Formula	Symmetry	Theory	Colour CIELAB (L*)
Bi6Ag2NiO	Fm-3m	ML-r2SCAN meta-GGA	84
ZrFe₉Sn₂	#123	ML-r2SCAN meta-GGA	80
La₃Rh₃O₂Pd	#189	ML-r2SCAN meta-GGA	73
RuPdTe	#216	ML-r2SCAN meta-GGA	78
zirconium trialuminide	#221	ML-r2SCAN meta-GGA	72
YAlSn	#189	ML-r2SCAN meta-GGA	80
CaPd₄AlSn₂	#166	ML-r2SCAN meta-GGA	80
Ta₅In₂Sb	#69	ML-r2SCAN meta-GGA	77
ScCu₃Zn₂	#191	ML-r2SCAN meta-GGA	80
Sc₂Ru₃Zn₂	#12	ML-r2SCAN meta-GGA	80
Ba₂Ni₃As₄	#69	ML-r2SCAN meta-GGA	71
CaNi₆Sn	#187	ML-r2SCAN meta-GGA	81
CaRaGeH	#129	ML-r2SCAN meta-GGA	60
BaLaScTi₂Ag₂	#166	ML-r2SCAN meta-GGA	80
SmCoGe	Pnma	ML-r2SCAN meta-GGA	72
Mg₈CuGe₂	#12	ML-r2SCAN meta-GGA	85